Machine-learning estimates, not calculations

cubic BAs (space group F-43m), interstitial As next to interstitial N by ML-estimated HSE => binding energy (positive if they attract) (Fermi level at the conduction band's bottom) 0.47 eV
zinc-blende boron nitride, complex of a Si-on-B substitution and a C interstitial by estimated HSE => binding energy (positive if they attract) (Si_B(+1) + C_i(-2) → Si_B–C_i(-1)) 2.86 eV
2H-tungsten disulphide, complex of a Mg-on-W substitution and a S vacancy defect by ML-predicted HSE => binding energy (positive if they attract) (Mg_W(-1) + v_S(0) → Mg_W–v_S(-1)) 1.09 eV
ordered Hf0.5Zr0.5O2 (space group No. 7), complex of a Si-on-Hf substitution and a N interstitial, an ordered alloy by surrogate HSE => binding energy (positive if they attract) (Si_Hf(0) + N_i(+5) → Si_Hf–N_i(+5)) 2.85 eV
A-type lanthana, complex of a Ga-on-O substitution and a H interstitial by ML-predicted HSE => binding energy (positive if they attract) (between neutral defects) 2.85 eV
polar orthorhombic hafnia (space group No. 29), complex of a Cu interstitial and a Ni interstitial by ML-estimated HSE => binding energy (positive if they attract) (Cu_i(-1) + Ni_i(0) → Cu_i–Ni_i(-1)) 0.74 eV
sphalerite zinc telluride, complex of a Ga-on-Zn substitution and a Hf-on-Zn substitution by ML-predicted HSE => binding energy (positive if they attract) (between neutral defects) 0.2 eV
beta-Ga2O3 (space group C2/m), In on Ga's site next to Li on Ga's site by ML-estimated HSE => binding energy (positive if they attract) (In_Ga(0) + Li_Ga(+1) → In_Ga–Li_Ga(+1)) 0.09 eV
zinc-blende AlAs (space group F-43m), Sr on Al's site next to Ta on Al's site by ML-estimated HSE => binding energy (positive if they attract) (Sr_Al(-1) + Ta_Al(0) → Sr_Al–Ta_Al(-1)) 0.12 eV
alpha-aluminum oxide, complex of a Ge-on-Al substitution and a Be interstitial by surrogate HSE => binding energy (positive if they attract) (between neutral defects) 2.16 eV
fluorite calcium fluoride, complex of antisite F on the Ca sublattice and a Ge-on-Ca substitution by ML-estimated HSE => binding energy (positive if they attract) (F_Ca(+2) + Ge_Ca(+2) → F_Ca–Ge_Ca(+4)) -0.5 eV
rhombohedral LAO, complex of a Mg-on-Al substitution and a P-on-O substitution by ML-predicted HSE => binding energy (positive if they attract) (Mg_Al(-1) + P_O(+1) → Mg_Al–P_O(0)) 0.37 eV